Surrogate-model predictions

monoclinic molybdenum dioxide (10-1) on a monoclinic aluminum niobate (20-1) substrate was studied in ML-r2SCAN+rVV10 (remark: this method failed a lab check: work of separation), where its work of separation equals 0.8 J/m².

Within ML-r2SCAN+rVV10, cubic lead(110) on a tetragonal magnesium bismuthate (110) substrate (remark: this method failed a lab check: work of separation) is found to have a work of separation of 2.9 J/m².